Please note that all values here are machine-learned estimates of the indicated method's results, not actual calculations or measurements. Some random noise has been added.

[surrogate HSE06] The defect-defect binding energy for a defect pair in germanium with Sr on the Ge sublattice next to the F_i defect (remark: all defects neutral) is about 1.62 eV.
Q: What is the surrogate HSE06 pair binding strength (energy by which the neutral pair lies below its separate neutral constituents) for a complex of B at a site normally held by Si and N at a site normally held by Si at nearest-neighbour separation in SiGe? A: 0.91 eV.
Within surrogate HSE06, the association energy (energy released on pairing, with all species neutral) for the nearest-neighbour pair of substitutional Ag on the Si site and W at an interstitial site in Si comes to 1.59 eV.
Note on SiGe (F-43m) with Br on the Ge sublattice sitting right next to a single Ca atom replacing Ge: pair stabilization energy (energy saved by combining two neutral defects into a neutral complex) with surrogate HSE06 is about 2.00 eV.
In surrogate HSE06, the complex binding energy (sum of the two neutral formation energies minus that of the neutral pair) associated with SiGe, ordered as zinc blende (the real alloy is random) containing a single C atom replacing Ge and the S interstitial as nearest neighbours is 0.8 eV.
